Q: What does ML-DFT-r2SCAN give for tetragonal BaLi2Pt [I4/mmm]?
A: The widest phonon gap is 119 cm-1.

Q: What does ML-r2SCAN+U and HSE06 give for monoclinic K9Nb2O16V4 [Pm]?
A: The largest longitudinal g is 37 mV m/N.

Q: What does ML-r2SCAN shifted to the HSE06 gap give for Ag2MnGeS4 [Pmn21]?
A: The onset of direct absorption at 1 per μm is 2.32 eV.

Task: estimate the ML-DFT-r2SCAN result for hexagonal Pd6PtZn2 [P-62m].
Answer: daylight through a 10 nm film 24.7 %

Task: estimate the ML-DFT-r2SCAN result for tetragonal AgAu6V [P4/mmm].
Answer: mean interband ε2 from 800 to 2500 nm 54.9

Task: estimate the ML-DFT-r2SCAN result for tetragonal GaPdV2 [P4/mmm].
Answer: longitudinal sound speed 5.08 km/s

Task: estimate the ML-r2SCAN+rVV10 result for rhombohedral Br6Cu2Tc [R-3].
Answer: estimated least direct gap with spin-orbit coupling 0.74 eV

Q: What does ML-DFT-r2SCAN give for monoclinic CuGa2MgS14Sm6 [C2/m]?
A: The isochoric specific heat at 298 K is 0.349 J/(g K).